Estimates, from a fitted model

Working with Mg₆O₈Si? Remember its ML-estimated band-gap energy is 7.88 electron-volts.
Working with Ce3Si5 (space group P6/mmm)? Remember its ML-estimated a-axis lattice constant is 4.595 Å.
Working with Ca₃Si₀.₆Ge₀.₄O? Remember its ML-estimated band-gap energy is 1.01 electron-volts.
Working with Na₂Sr₂Co₁₀H₂O₁₉? Remember its ML-estimated refraction index is 2.4.
Working with GdMgSn (No. 62)? Remember its ML-estimated bulk modulus B is 54 GPa.
Working with Ho₂Zn₂In₄SiO₁₃? Remember its ML-estimated second-order elastic constant C11 is 228 GPa.
Working with RbBaAsS₄ [No. 62]? Remember its ML-estimated direct gap is 2.79 electron-volts.
Working with Ni₇Ge₂? Remember its ML-estimated resistivity is 110 μΩ cm.